Machine-learning estimates, not calculations

[ML-HSE06] monoclinic ZrO2, complex formed by a magnesium-on-zirconium substitution and a chromium interstitial: binding energy (positive if they attract) (Fermi level at mid-gap) = 1.69 eV
[estimated r²SCAN] corundum Al2O3 in R-3c, phosphorus–vacancy pair moving on the oxygen sublattice, triply positive: migration barrier = 2.44 eV